Output of a DFT surrogate for real and hypothetical materials (not calculations)

R-3m Pt2Te3 (0001) contact to R-3c InF3 (01-12), lattice match 2 by ML-r²SCAN+rVV10 with HSE06 band edges (remark: this method failed a lab check) → n-type barrier height 0.64 eV
RbHoSe2 (space group R3) by ML-r²SCAN+rVV10 and HSE06 → high-frequency dielectric constant 4.93
AlBa2Pd2Sr4 (space group Ama2, orthorhombic) by ML-r²SCAN, quasi-harmonic to first order → r²SCAN orientation-averaged coefficient of linear thermal expansion at 300 K 17.6 10⁻⁶/K
KLiRh2Se4 (space group Cmcm, orthorhombic) by ML-r²SCAN+rVV10 (remark: without LO-TO splitting) → maximum zone-center phonon frequency (no LO-TO splitting) 349 1/cm